Estimated by a model fitted to DFT

Within ML-estimated HSE06, a nearest-neighbor pair of fluorine on the tellurium site and fluorine in place of one tellurium atom in sphalerite ZnTe is found to have a binding energy (positive if they attract) (Fermi level at the conduction band's bottom) of 0.27 eV.

Within ML-estimated HSE06, a boron atom occupying a gallium site beside a B_Ga substitution in wurtzite GaN (P63mc) (remark: shallow levels aren't counted) is found to have a location of ε(+1/0) above the valence band edge of 0.6 eV.

One Se atom in place of a host As atom as a nearest neighbour of substitutional Ge on the Ga site in zinc-blende GaAs (F-43m) was studied in ML-HSE06 (remark: shallow levels aren't counted), where its transition level for +2/0 relative to the VBM equals 1.04 eV.

Within ML-HSE06, Mn at an Al site next to Mo substituting for Al in wurtzite AlN (P63mc) is found to have a fixed-charge binding energy (q = -1) of 0.45 eV.

Substitutional Cu on the Zr site in the first coordination shell of W at a site normally held by Zr in monoclinic ZrO2 was studied in ML-HSE06 (remark: shallow levels aren't counted), where its +2/+1 ionization level above the VBM equals 0.6 eV.

Ca on Hf's site next to Li on Hf's site in monoclinic HfO2 was studied in surrogate HSE06, where its energy released by the reaction Ca_Hf(-2) + Li_Hf(-1) → Ca_Hf–Li_Hf(-3) equals 0.52 eV.

The N interstitial in the first coordination shell of the P_Si substitutional defect in α-quartz SiO2 (P3221) was studied in ML-estimated HSE06, where its pair binding energy at total charge +3 equals -1.98 eV.

Ag on La's site next to a vacancy of O in rhombohedral LaAlO3 was studied in estimated HSE06, where its association energy for Ag_La(-2) + v_O(+1) → Ag_La–v_O(-1) equals 0.78 eV.

The As_C-Ba_C pair in diamond was studied in ML-estimated HSE06, where its binding energy at E_F = mid-gap equals 2.05 eV.

Within estimated HSE06, a complex of Mo replacing an In atom and a Li_i interstitial in bixbyite In2O3 (Ia-3) is found to have a binding energy of the +4 complex of -0.97 eV.

Within ML-predicted HSE06, a complex of In at a site normally held by Y and K on the Y sublattice at nearest-neighbour separation in bixbyite Y2O3 is found to have a binding energy at E_F = mid-gap of 0.3 eV.

Within ML-predicted HSE06, the 1NN complex of one Be atom in place of a host Sc atom with Ba at a site normally held by Sc in bixbyite Sc2O3 (remark: shallow levels aren't counted) is found to have a transition level above valence band (-1/-2) of 1.91 eV.

Within ML-estimated HSE06, Zn replacing a B atom beside C substituting for N in bulk hexagonal BN (remark: shallow levels aren't counted) is found to have a CBM-referenced depth of ε(0/-1) of 3.28 eV.

Within ML-HSE06, In on Ti's site next to interstitial N in rutile TiO2 is found to have an association energy for In_Ti(-1) + N_i(+4) → In_Ti–N_i(+3) of 0.41 eV.

Within ML-estimated HSE06, Ti on the Ge sublattice next to the Zn-on-Ge substitution in rutile GeO2 is found to have a binding energy (positive if they attract) (Fermi level at the valence band's top) of 0.19 eV.

Within surrogate HSE06, Cl substituting for O and one Cr atom in an interstitial position on neighbouring sites in orthorhombic Si2N2O is found to have a binding energy associated with Cl_O(-1) + Cr_i(0) → Cl_O–Cr_i(-1) of 0.71 eV.